These calculated values have been blurred a little, so none is exact

Within approximate HSE06, Ca on Al's site next to Hf on Al's site in α-Al2O3 is found to have a ε(+1/0) referenced to the valence band edge of 0.19 eV.
Within approximate HSE06, Al on Hf's site in Hf0.5Zr0.5O2 in hafnia's polar orthorhombic form, with Hf and Zr in alternate (001) planes is found to have a thermodynamic 0/-1 level above the valence band of 1.26 eV.
Within approximate HSE06, In in place of one Hf atom in monoclinic HfO2 in P21/c (remark: the host may rearrange around In_Hf(+1)) is found to have a location of ε(+1/0) above the valence band edge of 0.47 eV.
Within approximate HSE06, a complex of Sc substituting for Ga and a vacant N site in wurtzite GaN is found to have an energy of the +3/+2 transition above the valence band top of 0.13 eV.